compound  space group  method  result
InAlTe₂  P6̄m2  ML-r2SCAN  clamped-ion permittivity ε∞ computed with the r2SCAN functional 7.9
ScSbSe3  Fdd2  ML-r²SCAN and r²SCAN+rVV10  electronic dielectric constant 12
BaMgB₂O₅  P2₁/c  ML-HSE06  electronic dielectric constant 2.7
CaBi₂B₄O₁₀  P1̄  ML-r2SCAN  electronic dielectric constant 3.7